# Approximate values from a learned model for possibly hypothetical materials (not calculations)

With ML-r²SCAN+U, we obtain for SrSb<sub>2</sub>O<sub>4</sub> [Pmmn] a hydrostatic pressure coefficient of the energy gap of -79 meV/GPa.
With ML-r²SCAN+rVV10, we obtain for C12H24Br2MoN24Mg6 [P-1] a hydrostatic pressure coefficient of the energy gap of -7 meV/GPa.
Calculations on BaCa<sub>5</sub>ZrSi<sub>2</sub>IF<sub>7</sub> [R3m] with ML-r²SCAN yield a hydrostatic pressure coefficient of the energy gap of 1 meV/GPa.
Calculations on Ca<sub>3</sub>V<sub>2</sub>HgSbO<sub>11</sub> [P2<sub>1</sub>/c] with ML-r²SCAN yield a hydrostatic pressure coefficient of the energy gap of -4 meV/GPa.